# A fitted model's guesses (not first-principles results)

MnFeB6 (Cm) by ML-r²SCAN → current spin polarization -19 %
RuCu2Ni8 (C2/m) by ML-r²SCAN → current spin polarization 47 %
RhCu (R-3m) by ML-r²SCAN → current spin polarization 5 %
TaCrMnIr (F-43m) by ML-r²SCAN → current spin polarization 39 %
BeNiAgPdO6 (P4/mmm) by ML-r²SCAN → current spin polarization 55 %
La2ScZnCo (P4/mmm) by ML-r²SCAN → current spin polarization -2 %
Mn6PtZn (P4/mmm) by ML-r²SCAN → current spin polarization 4 %
Li5Mo7N12 (Pm) by ML-r²SCAN → current spin polarization -8 %